Neural-network predictions for possibly hypothetical materials (not calculations).

* CsCdInGaSb7 (Pna21): ML-r2SCAN estimated band gap Eg 0.7 eV
* Li2Ca2(CO3)3 (P21212): ML-r2SCAN K0 70 GPa
* LiSr2IO6 (C2/m): ML-r2SCAN electronic contribution to the dielectric constant 3.4
* Ga0.375In0.625As/Al0.125Ga0.875As0.625Sb0.375 on a (110) InP substrate: ML-HSE06 + spin-orbit coupling (remark: this method failed a lab check) conduction band offset ΔEc (positive if lower in In0.625Ga0.375As) 0.5 eV
* MgTi5Ir6 (C2/m): ML-r2SCAN plasma frequency ωp 3.5 eV
* BaSrMgAg6 (P3m1): ML-r2SCAN estimated band gap Eg 0.0 eV
* Ge (001) surface (Cmcm), from the bulk band edges: ML-r2SCAN ionization potential 4.7 eV
* Sc2Ta3MnNbAu6 (Cmcm): ML-r2SCAN K0 155 GPa